Machine-learning estimates, not calculations

Si on N's site next to Zn on Al's site in wurtzite AlN in P63mc was studied in ML-predicted hybrid DFT (HSE06), where its binding energy (positive if they attract) (Si_N(-1) + Zn_Al(-1) → Si_N–Zn_Al(-2)) equals -0.35 eV. Within surrogate hybrid DFT (HSE06), B on Be's site next to interstitial C in wurtzite BeO in P63mc is found to have a binding energy (positive if they attract) (B_Be(+1) + C_i(+4) → B_Be–C_i(+5)) of -2.1 eV. Within ML-predicted hybrid DFT (HSE06), a K-for-W substitution neighboring a K-for-W substitution in tungstenite (WS₂) in P6₃/mmc, #194 is found to have a binding energy (positive if they attract) (Fermi level at mid-gap) of 2.46 eV. Within surrogate hybrid DFT (HSE06), Se on P's site next to interstitial H in zinc-blende GaP in F-43m is found to have a binding energy (positive if they attract) (between neutral defects) of 2.08 eV. Within surrogate hybrid DFT (HSE06), substitutional O neighboring the F interstitial in diamond-cubic Ge is found to have a binding energy (positive if they attract) (Fermi level at the conduction band's bottom) of 0.96 eV. S interstitial migration in 4H-SiC (2- charge state) was studied in ML-predicted DFT (r2SCAN), where its migration barrier equals 1.57 eV. An In-for-Zr substitution neighboring the H interstitial in m-ZrO₂ was studied in ML-estimated hybrid DFT (HSE06), where its binding energy (positive if they attract) (between neutral defects) equals 4.88 eV. Fe on Si's site next to interstitial Fe in β-Si3N4 in P63/m was studied in estimated hybrid DFT (HSE06), where its binding energy (positive if they attract) (Fermi level at the valence band's top) equals 1.34 eV. Within ML-estimated hybrid DFT (HSE06), a Hf-on-O antisite neighboring a missing O atom in ordered Hf₀.₅Zr₀.₅O₂ in Pc, #7 (an ordered alloy) (remark: shallow levels aren't counted) is found to have a transition level above valence band (+6/+4) of 2.92 eV. S on O's site next to interstitial Li in bixbyite In2O3 in Ia-3 was studied in estimated hybrid DFT (HSE06) (remark: shallow levels aren't counted), where its transition level above valence band (+5/+3) equals 0.53 eV. Within ML-hybrid DFT (HSE06), a Lu-for-Hf substitution neighboring the Na interstitial in monoclinic HfO₂ is found to have a binding energy (positive if they attract) (between neutral defects) of 5.35 eV. Within surrogate DFT (r2SCAN), diffusion of Ru-site P via Ru vacancies in hcp Ru is found to have a migration barrier of 1.77 eV. Within surrogate DFT (r2SCAN), W interstitial migration in diamond-cubic Si (1+ charge state) is found to have a migration barrier of 1.78 eV. Be on Ti's site next to Zr on Ti's site in rutile TiO2 in P42/mnm was studied in ML-estimated hybrid DFT (HSE06), where its binding energy (positive if they attract) (Be_Ti(0) + Zr_Ti(0) → Be_Ti–Zr_Ti(0)) equals 0.14 eV. A Mg-for-Ga substitution neighboring a Na-for-Ga substitution in wurtzite GaN was studied in estimated hybrid DFT (HSE06), where its binding energy (positive if they attract) (Mg_Ga(-1) + Na_Ga(-2) → Mg_Ga–Na_Ga(-3)) equals -1 eV. Within ML-hybrid DFT (HSE06), a Cd-for-Al substitution neighboring the Cr interstitial in sapphire (Al₂O₃) is found to have a binding energy (positive if they attract) (Cd_Al(0) + Cr_i(+3) → Cd_Al–Cr_i(+3)) of 0.8 eV. Within ML-estimated hybrid DFT (HSE06), O on N's site next to Se on N's site in h-BN in P63/mmc (remark: shallow levels aren't counted) is found to have a transition level above valence band (+2/+1) of 3.44 eV. A Sr-for-Si substitution neighboring the Li interstitial in α-quartz SiO₂ in P3₂21, #154 was studied in ML-predicted hybrid DFT (HSE06), where its binding energy (positive if they attract) (between neutral defects) equals 7.1 eV. Within ML-predicted hybrid DFT (HSE06), a Ta-for-W substitution neighboring a Ta-for-W substitution in 2H-WSe₂ is found to have a binding energy (positive if they attract) (between neutral defects) of -0.15 eV. Within ML-estimated hybrid DFT (HSE06), Br on O's site next to interstitial Fe in rhombohedral LaAlO3 in R-3c is found to have a binding energy (positive if they attract) (Br_O(+1) + Fe_i(+3) → Br_O–Fe_i(+4)) of -0.29 eV. A Cd-for-Ca substitution neighboring a Hf-for-Ca substitution in α-CaF₂ was studied in ML-hybrid DFT (HSE06) (remark: shallow levels aren't counted), where its transition level below conduction band (+2/0) equals 2.27 eV. A F-for-O substitution neighboring a Ga interstitial in β-Ga₂O₃ in C2/m, #12 was studied in ML-estimated hybrid DFT (HSE06), where its binding energy (positive if they attract) (F_O(+1) + Ga_i(+1) → F_O–Ga_i(+2)) equals -0.11 eV. Within estimated DFT (r2SCAN), diffusion of O-site As via O vacancies in zircon-type ZrSiO₄ (1+ charge state) is found to have a migration barrier of 2.7 eV. Within estimated DFT (r2SCAN), Pt migration by the interstitial mechanism in MgO in Fm-3m (rock-salt, charge +2) is found to have a migration barrier of 1.24 eV.